{"compound": "Ca2Sc4ZnCu2F24", "space_group": "Pc, No. 7", "method": "ML-r2SCAN", "remark": "without LO-TO splitting", "highest optical phonon frequency at Γ [cm^-1]": 618}
{"compound": "AgScMo2O8", "space_group": "I-4m2, No. 119", "method": "ML-r2SCAN", "remark": "without LO-TO splitting", "highest optical phonon frequency at Γ [cm^-1]": 927}
{"compound": "Ba2ScBiO5", "space_group": "Imma, No. 74", "method": "ML-r2SCAN", "remark": "without LO-TO splitting", "highest optical phonon frequency at Γ [cm^-1]": 669}
{"compound": "C9H9N3O4", "space_group": "P-1", "method": "ML-HSE06", "remark": "without LO-TO splitting", "highest optical phonon frequency at Γ [cm^-1]": 3294}
{"compound": "BaCoO3", "space_group": "Cmcm", "method": "ML-r²SCAN+U", "remark": "without LO-TO splitting", "highest optical phonon frequency at Γ [cm^-1]": 743}
{"compound": "CsNb(PO4)2", "space_group": "C2/m, No. 12", "method": "ML-r2SCAN", "remark": "without LO-TO splitting", "highest optical phonon frequency at Γ [cm^-1]": 1273}
{"compound": "K16Na16HfO3(TeO3)15", "space_group": "P3, No. 143", "method": "ML-r2SCAN", "remark": "without LO-TO splitting", "highest optical phonon frequency at Γ [cm^-1]": 827}
{"compound": "Al2Zn3BiSeO7", "space_group": "P1, No. 1", "method": "ML-r2SCAN", "remark": "without LO-TO splitting", "highest optical phonon frequency at Γ [cm^-1]": 735}
{"compound": "Au2CdSiTe2S2", "space_group": "C2", "method": "ML-r2SCAN", "remark": "without LO-TO splitting", "highest optical phonon frequency at Γ [cm^-1]": 481}
{"compound": "Rb2ZrSnH6Au3", "space_group": "P-1, No. 2", "method": "ML-r2SCAN", "remark": "without LO-TO splitting", "highest optical phonon frequency at Γ [cm^-1]": 1895}
{"compound": "SrAgF5", "space_group": "C2/c, No. 15", "method": "ML-r2SCAN", "remark": "without LO-TO splitting", "highest optical phonon frequency at Γ [cm^-1]": 536}
{"compound": "Li2BeSiSe4", "space_group": "I-4, No. 82", "method": "ML-r2SCAN", "remark": "without LO-TO splitting", "highest optical phonon frequency at Γ [cm^-1]": 496}
{"compound": "Ba3InRhO6", "space_group": "Pm-3, No. 200", "method": "ML-r2SCAN", "remark": "without LO-TO splitting", "highest optical phonon frequency at Γ [cm^-1]": 576}
{"compound": "SnZr3O8", "space_group": "I-42m, No. 121", "method": "ML-HSE06", "remark": "without LO-TO splitting", "highest optical phonon frequency at Γ [cm^-1]": 724}
{"compound": "AlInCoSnO6", "space_group": "R3", "method": "ML-r2SCAN", "remark": "without LO-TO splitting", "highest optical phonon frequency at Γ [cm^-1]": 690}
{"compound": "Ti4V2O11", "space_group": "P-1, No. 2", "method": "ML-r²SCAN+rVV10", "remark": "without LO-TO splitting", "highest optical phonon frequency at Γ [cm^-1]": 793}
{"compound": "SiNiPdSe2S2", "space_group": "I422", "method": "ML-r2SCAN", "remark": "without LO-TO splitting", "highest optical phonon frequency at Γ [cm^-1]": 514}
{"compound": "Zn2Ti5O12", "space_group": "R-3, No. 148", "method": "ML-r²SCANh", "remark": "without LO-TO splitting", "highest optical phonon frequency at Γ [cm^-1]": 787}
{"compound": "Zn2O(OH)2", "space_group": "P-3m1, No. 164", "method": "ML-r²SCAN+D4", "remark": "without LO-TO splitting", "highest optical phonon frequency at Γ [cm^-1]": 3775}
{"compound": "YIrF7", "space_group": "P21/c, No. 14", "method": "ML-r2SCAN", "remark": "without LO-TO splitting", "highest optical phonon frequency at Γ [cm^-1]": 666}
{"compound": "MnGeO3(TeO3)", "space_group": "P-1, No. 2", "method": "ML-r²SCAN+U", "remark": "without LO-TO splitting", "highest optical phonon frequency at Γ [cm^-1]": 792}
{"compound": "Cu5Co3GaAlO10", "space_group": "R3m, No. 160", "method": "ML-r²SCAN+U", "remark": "without LO-TO splitting", "highest optical phonon frequency at Γ [cm^-1]": 764}
{"compound": "K4SnBi2F14", "space_group": "P-1, No. 2", "method": "ML-r2SCAN", "remark": "without LO-TO splitting", "highest optical phonon frequency at Γ [cm^-1]": 542}
{"compound": "KGe2VO6", "space_group": "C2/c, No. 15", "method": "ML-r²SCAN+U", "remark": "without LO-TO splitting", "highest optical phonon frequency at Γ [cm^-1]": 901}
{"compound": "BaPaTaO6", "space_group": "P312", "method": "ML-r2SCAN", "remark": "without LO-TO splitting", "highest optical phonon frequency at Γ [cm^-1]": 718}
{"compound": "SrMn2As2", "space_group": "I4/mmm, No. 139", "method": "ML-r²SCAN+rVV10", "remark": "without LO-TO splitting", "highest optical phonon frequency at Γ [cm^-1]": 244}
{"compound": "TiMgAgSn", "space_group": "F-43m, No. 216", "method": "ML-r2SCAN", "remark": "without LO-TO splitting", "highest optical phonon frequency at Γ [cm^-1]": 238}
{"compound": "Sc3InCo", "space_group": "Pm-3m, No. 221", "method": "ML-r2SCAN", "remark": "without LO-TO splitting", "highest optical phonon frequency at Γ [cm^-1]": 263}
{"compound": "AgGaSe2", "space_group": "Pnma", "method": "ML-HSEsol", "remark": "without LO-TO splitting", "highest optical phonon frequency at Γ [cm^-1]": 295}
{"compound": "ZnC2S2O6F6", "space_group": "R-3, No. 148", "method": "ML-r²SCAN+rVV10", "remark": "without LO-TO splitting", "highest optical phonon frequency at Γ [cm^-1]": 1282}
{"compound": "Ca3Ti3Zn2Ni9O20", "space_group": "Imma, No. 74", "method": "ML-r²SCAN+U", "remark": "without LO-TO splitting", "highest optical phonon frequency at Γ [cm^-1]": 704}
{"compound": "Pd16S7", "space_group": "I-43m", "method": "ML-r2SCAN", "remark": "without LO-TO splitting", "highest optical phonon frequency at Γ [cm^-1]": 379}